Estimated by a model fitted to DFT

Q: What does ML-r²SCAN+rVV10 give for a film of tetragonal Cr₅B₃ (101) on cubic GaP (100) (remark: this method failed a lab check: work of separation)?
A: The interfacial work of separation is 3.72 J/m^2.

Q: What does ML-r²SCAN+rVV10 give for a film of cubic LaMg (110) on orthorhombic Nb₃B₄ (001)?
A: The interfacial work of separation is 3.16 J/m^2.

Task: estimate the ML-r²SCAN+rVV10 result for a film of cubic TiNiSn (110) on tetragonal LaCuOS (001).
Answer: interfacial work of separation 2.37 J/m^2

Task: estimate the ML-r²SCAN+rVV10 result for P-3m1 Co2AlSi2(01-11) on I4/mmm TaNi2(110).
Answer: interfacial work of separation 3.91 J/m^2

Task: estimate the ML-r²SCAN+rVV10 result for the Zn (0001)–B-terminated aluminium diboride-type TaB₂ (0001) interface (remark: this method has passed no lab check, and failed one on pairs that react).
Answer: interfacial work of separation 1.61 J/m^2

Task: estimate the ML-r²SCAN+rVV10 result for a film of orthorhombic WTe₂ (001) on tetragonal In (101).
Answer: interfacial work of separation 0.44 J/m^2

Q: What does ML-r²SCAN+rVV10 give for a film of cubic AuZn (110) on cubic ZrO₂ (110) (remark: this method failed a lab check: work of separation)?
A: The interfacial work of separation is 1.27 J/m^2.

Q: What does ML-r²SCAN+rVV10 give for a film of tetragonal HfH₂ (112) on tetragonal NbP (103)?
A: The interfacial work of separation is 2.61 J/m^2.